Machine-learning estimates, not calculations

1. Rh (001) in contact with LiTaO₃ (11−20): surrogate r2SCAN+rVV10 (remark: this method failed a lab check: a work of adhesion's change between two substrates) reversible work per unit area to separate the interface into two free surfaces 1.66 J m-2
2. film of Pd (110) [Fm-3m] on InP (111)A [F-43m]: surrogate r2SCAN+rVV10 (remark: this method failed a lab check: work of separation) work per unit area to separate the interface into two free surfaces 3 J m-2